Predictions of a model fitted to DFT

Crystal  Theory  Remark  W_sep [J/m^2]
tetragonal Ni2B(110)/monoclinic NdS2(011)  ML-r²SCAN+rVV10  this method failed a lab check  2.29